Machine-learning estimates, not calculations

HfZrO4 (space group Pc), La_Zr-Mg_Zr pair, an ordered alloy | surrogate HSE06 (remark: shallow levels aren't counted) | -1/-3 charge-state transition energy above the VBM 1.67 eV
wurtzite ZnO (space group P63mc), C_O-V_Zn complex | surrogate HSE06 (remark: shallow levels aren't counted) | transition level below conduction band (+4/+3) 1.85 eV
bixbyite In2O3, Re on In's site next to a vacancy of In | ML-estimated HSE06 | binding energy (Fermi level at the conduction band's bottom) 2.83 eV
HfO2 (space group Pca21), La on Hf's site next to a vacancy of Hf | surrogate HSE06 | energy gain upon La_Hf(-1) + v_Hf(0) → La_Hf–v_Hf(-1) 0.91 eV
ZrSiO4 (space group I41/amd), La substituting for Zr adjacent to the Cd_Si substitutional defect | ML-estimated HSE06 (remark: shallow levels aren't counted) | energy of the 0/-1 transition below the conduction band bottom 5.64 eV
corundum (Al2O3), Be_Al-Ge_Al complex | surrogate HSE06 (remark: shallow levels aren't counted) | transition level above valence band (-2/-4) 8.09 eV
4H-SiC, one O atom in an interstitial position adjacent to one Lu atom in place of a host C atom | ML-predicted HSE06 (remark: shallow levels aren't counted) | +3/+2 charge-state transition energy above the VBM 0.4 eV
zinc-blende AlAs, Cd_Al-Cl_i pair | surrogate HSE06 (remark: shallow levels aren't counted) | transition level for 0/-2 relative to the VBM 1.61 eV
TiO2, +2 state of interstitial Co atoms, rutile | ML-r2SCAN | activation energy for migration 0.7 eV
monoclinic ZrO2, nearest-neighbor pair of titanium on the zirconium site and tantalum on the zirconium site | surrogate HSE06 | binding energy (positive if they attract) (Fermi level at mid-gap) 0.08 eV
beta-Ga2O3 (space group C2/m), one Sc atom in place of a host Ga atom paired with Si substituting for O at nearest-neighbour distance | ML-HSE06 | binding energy of the -2 complex -0.31 eV
diamond (C), Cr_i-F_i complex | ML-estimated HSE06 | binding energy for all-neutral constituents 6.05 eV
rutile GeO2, N in interstitial configuration carrying total charge 0 | surrogate r2SCAN | activation energy for migration 1.19 eV
wurtzite AlN, nearest-neighbour configuration of one Li atom in an interstitial position and substitutional Mo on the Al site | surrogate HSE06 | binding energy for all-neutral constituents 2.18 eV
Si3N4 (space group P63/m), Mn migration by the interstitial mechanism, β-phase, charge +1 | ML-estimated HSE06 | diffusion barrier 0.21 eV
alpha-quartz SiO2 (space group P3221), magnesium on the silicon site paired with a Na_Si substitution | ML-HSE06 (remark: shallow levels aren't counted) | thermodynamic -1/-2 level above the valence band 3.97 eV